Within ML-HSE06 on a learned potential's paths, calcium vacancy (Vac_Ca) diffusion in Aurivillius-phase CaBi2Ta2O9 (Cmc21, No. 36) (ion charge: 2, path: the easiest) is found to have a migration energy of 3.46 eV. Within ML-r2SCAN with HSE06 band edges, N-terminated diamond (110) covered by ErS (remark: this method failed a lab check; 4f levels left out) is found to have an n-type SBH of 2.46 eV. Within ML-r2SCAN+U and HSE06, Cu1 F12 Gd1 Rh1 Si1 (R-3, No. 148) is found to have a clamped-ion dielectric permittivity ε(∞) of 2.33. Within ML-r2SCAN, Sr3Sn17OsO33 (C2/m) (at 300 K) is found to have an isotope-pure lattice thermal conductivity (LTC) of 1.84 W/m-K.